Task: estimate the ML-DFT-HSE06 result for Mg_Y in trigonal Y7Ag13Se16S [No. 164] (remark: further charges may be stable).
Answer: transition level above valence band (0/-1) 0.03 eV

Q: What does ML-r2SCAN+rVV10 give for triclinic B12H22O4Ba [No. 2]?
A: The estimated band gap is 5.35 eV.

Q: What does ML-r2SCAN+rVV10 give for trigonal AgZnInSe3 [No. 162]?
A: The bulk modulus is 61 GPa.

Q: What does ML-r2SCAN+U give for RuHfGeO6 [P42nm]?
A: The estimated band gap is 0.93 eV.

Task: estimate the ML-r2SCAN with HSE06 band edges result for Ti_Zn in monoclinic TaAl4Zn4PN10 [No. 7] (at the chemical potential limit most favorable to the defect) (remark: further charges may be stable).
Answer: formation energy with Fermi level in mid gap 1.21 eV

Q: What does ML-r2SCAN+rVV10 give for B2N2S(110) [Cmc21] covered by cubic SnTe(111), lattice match 2 (remark: this method failed a lab check)?
A: The work of separation is 0.35 J/m².

Task: estimate the ML-DFT-r2SCAN result for trigonal Fe4Zn2N3 [No. 164].
Answer: bulk modulus 154 GPa

Task: estimate the ML-DFT-r2SCAN result for monoclinic CuInTeS [No. 9].
Answer: static dielectric constant 13.7

Task: estimate the ML-r2SCAN+rVV10 with HSE06 band edges result for 1L MoSi2N4 in contact with MoSi2(110) (remark: this method failed a lab check).
Answer: electron barrier 0.24 eV

Q: What does ML-r2SCANh give for monoclinic Al22Ga15As36P [No. 10] (remark: without LO-TO splitting)?
A: The highest zone-center phonon frequency is 405 cm-1.

Q: What does ML-DFT-r2SCAN give for orthorhombic NaCaZrF7 [No. 62] (300 K)?
A: The isotopically pure lattice thermal conductivity is 1.50 W/(m K).

Q: What does ML-r2SCAN with HSE06 band edges give for Al_Mg in rhombohedral Mg3V2O8 [No. 166] (remark: further charges may be stable)?
A: The transition level above valence band (+1/0) is 4.01 eV.

Task: estimate the ML-DFT-r2SCAN result for neutral V_S in rhombohedral Mg2InCr3S8 [No. 166] (S-rich regime).
Answer: formation energy 3.41 eV

Task: estimate the ML-DFT-r2SCAN result for the (51-1) surface of Ca4InGe [C2/c].
Answer: work function 2.96 eV

Task: estimate the ML-DFT-r2SCAN result for orthorhombic Ti4BN [No. 74].
Answer: shear modulus 84 GPa

Q: What does ML-DFT-r2SCAN give for Li4ZnGa2 [R-3m]?
A: The bulk modulus is 40.4 GPa.

Task: estimate the ML-r2SCAN+U result for triclinic Co4CuHgTeO10 [No. 1].
Answer: formation energy -1.10 eV/atom

Task: estimate the ML-r2SCAN+rVV10 result for rhombohedral HgSn2I4 [No. 166].
Answer: mean electron effective mass 0.37 m_e

Q: What does ML-r2SCAN+U+rVV10 give for monoclinic CsBaFe3O6 [No. 4]?
A: The hole mass is 11.3 m_e.

Task: estimate the ML-DFT-r2SCAN result for orthorhombic Ba2CoSi3 [No. 69].
Answer: estimated band gap 0.00 eV

Task: estimate the ML-DFT-r2SCAN result for an isolated Cu solute atom in fcc Pt.
Answer: heat of solution from its element -0.45 eV

Q: What does ML-DFT-r2SCAN give for monoclinic Th4Al4CoH8Ru3 [No. 12]?
A: The formation energy is -0.55 eV/atom.

Q: What does ML-DFT-r2SCAN give for a NiSi2 contact on ZnO(000-1)?
A: The interface energy is -1.37 J/m².

Q: What does ML-DFT-r2SCAN give for trigonal Y4Mg13Sc9Ni3Ir3 [No. 156]?
A: The plasma frequency is 2.21 eV.